Sc3B3N (Cmcm) was studied in ML-r2SCAN, where its estimated band gap equals 0.00 eV.
Within ML-r2SCAN, CsRb2In6 (P4/mmm) is found to have an estimated band gap of 0.00 eV.